# Machine-learning estimates for real and hypothetical materials (not simulated directly)

1. La2CrZn3 [Cm], neutral Zn vacancy, Zn-rich: ML-r2SCAN formation energy 0.98 eV
2. SrYInN [P1], neutral N vacancy, N-rich: ML-r2SCAN formation energy 3.18 eV
3. Ge1 Mg2 Te4 Zn1 [I-42m, #121], neutral V_Mg, at the Mg-rich extreme: ML-r2SCAN+rVV10 formation energy 2.23 eV
4. Ca5 Co5 O14 [C2, #5], neutral V_Ca, at the Ca-rich extreme: ML-r2SCAN+U formation energy 8.54 eV
5. Al3 Mn1 Pt4 [C2/m, #12], neutral V_Mn, at the Mn-rich extreme: ML-r2SCAN formation energy 0.95 eV
6. Be2 Cs3 P3 Se13 Zn2 [P21, #4], neutral V_Se, at the Se-rich extreme: ML-r2SCAN+rVV10 formation energy 1.00 eV
7. C12H32Er2O22 [P-1, #2], neutral V_H, at the H-rich extreme: ML-r2SCAN formation energy 2.02 eV
8. Al2 Ca1 La2 [Cmmm, #65], neutral V_Ca, at the Ca-rich extreme: ML-r2SCAN formation energy 1.48 eV
9. Ba4Ga2O9 [P21/c], neutral O vacancy, O-rich: ML-r2SCAN formation energy 0.67 eV
10. Mg1 Nd2 O6 Sn1 [P3121, #152], neutral V_Nd, at the Nd-rich extreme: ML-r2SCAN formation energy 13.36 eV
11. N6 Sc5 Zr1 [C2/m, #12], neutral V_Sc, at the Sc-rich extreme: ML-r2SCAN formation energy 5.44 eV
12. O4 Sr1 Ti1 Zn1 [Pnma, #62], neutral V_O, at the O-rich extreme: ML-r2SCAN formation energy 5.06 eV
13. Ca1 O4 Sr1 [I41/a, #88], neutral V_O, at the O-rich extreme: ML-r2SCAN formation energy 0.59 eV
14. In1 Mn1 Pd1 Pt1 [I-4m2, #119], neutral V_Pt, at the Pt-rich extreme: ML-r2SCAN formation energy 1.74 eV
15. PdZnIn [Cmcm], neutral Zn vacancy, Zn-rich: ML-r2SCAN+rVV10 formation energy 0.96 eV
16. Ag2 O4 W1 [Fd-3m, #227], neutral V_O, at the O-rich extreme: ML-r2SCAN formation energy 3.62 eV